Neural-network predictions for possibly hypothetical materials:

an ML model of a learned potential run on SbTe glass (atomic ratio Sb:Te = 30:70) finished: ρ = 6.09 g/cm3
ML-r²SCAN run on crystalline ZrC on amorphous Al2O3 (remark: a learned potential made the glass; this method failed a lab check) finished: Φm,eff = 4.32 eV
ML-r²SCAN run on Cr6Ta2Ti (space group I4_1/amd, tetragonal) finished: B0 = 210 GPa
ML-r2SCAN+rVV10 run on Ag2P4Sr3Zn2 (space group P-3m1, trigonal) (remark: without LO-TO splitting) finished: ω_max(Γ) = 285 cm^-1
ML-r2SCAN+rVV10 run on Al17P17Si2 (space group R3m, rhombohedral), Al and Si on each other's sites, charge: 0 finished: defect formation energy E_form of a closely spaced antisite pair = 0.15 eV
ML-r2SCAN with HSE06 band edges run on IrPSb (space group P2_1/c, monoclinic), sulfur-for-phosphorus substitution, optimal growth conditions for forming the defect (remark: further charges may be stable) finished: formation energy with the Fermi level at midgap = 0.74 eV
ML-r2SCAN+rVV10 run on Al5As13H4N (space group C2/c, monoclinic) finished: conduction-band effective mass = 1.64 m0
ML-r²SCAN run on GdIn2Zn (space group C2/m, monoclinic) finished: free-carrier plasma frequency = 3.68 eV
ML-HSE06+SOC run on InAs/In0.875Ga0.125As0.6875Sb0.3125 heterojunction, coherently strained to (001)-oriented GaSb (remark: this method failed a lab check) finished: Ev(InAs) - Ev(In0.875Ga0.125As0.6875Sb0.3125) = -0.30 eV
ML-r2SCAN+rVV10 run on As9BiLa12Pt2 (space group I-4, tetragonal) finished: B0 = 71 GPa
ML-HSE06+SOC run on AlAs/In0.4375Ga0.5625As0.5P0.5 on InP(001) (remark: this method failed a lab check) finished: Ev(AlAs) - Ev(In0.4375Ga0.5625As0.5P0.5) = -0.30 eV
ML-r²SCAN run on As7Cu24IPoS31 (space group Cm, monoclinic) finished: valence-band hole effective mass = 1.05 m0
ML-r2SCAN+rVV10 with HSE06 band edges run on Pnma Sr2Si(001) on Fm-3m BaTe(100) finished: Ev(Sr2Si) - Ev(BaTe) = 1.67 eV
ML-r²SCAN run on amorphous S36Ga35Zn29 oxide (remark: a learned potential made the glass) finished: DC dielectric constant = 8.0
ML-r²SCAN run on Be6Co2Hf2Sn5Sr15 (space group I4/mcm, tetragonal) finished: modulus of rigidity = 20.1 GPa
ML-r²SCAN run on Fe2NiSi (space group I4_1/amd, tetragonal), Ni and Fe on each other's sites, charge: 0 finished: defect formation energy E_form of a closely spaced antisite pair = 0.03 eV